ML-DFT-r2SCAN predicts that TiIrSb (space group F-43m, No. 216) has an ion-clamped dielectric constant of 16.3.
ML-RPBE predicts that the TiCo8 (001) surface (space group I4/mmm, No. 139) has a ΔE_ads(CO) at the RPBE level of -1.55 eV.
ML-r2SCAN+rVV10 gives Sc2Si2O7 (111) with a Bi (0001) overlayer (remark: this method failed a lab check) a reversible work per unit area to separate the interface into two free surfaces of 0.30 J/m2.
ML-G0W0 with spin-orbit coupling gives SrLa3SbSe4 (space group F222, No. 22) an estimated band gap E_g of 1.36 eV.
ML-DFT-r2SCAN gives the ErGa2/Ga2AsSb (001) contact an interfacial energy of 0.36 J/m2.
ML-r2SCAN+rVV10 with HSE06 band edges predicts that magnesium replacing gallium in ordered Ga0.25Al0.75Sb (space group P-43m, No. 215) (remark: further charges may be stable) has a (0/−) thermodynamic transition level above the valence band edge of 0.04 eV.
ML-r2SCAN+rVV10 with HSE06 band edges predicts that SnO2 (101) with a Pd (111) overlayer has a φ_Bn of 0.36 eV.
ML-DFT-r2SCAN predicts that the Lu2Se3 (11-20) surface (space group R-3c, No. 167) has a surface formation energy of 0.68 J/m2.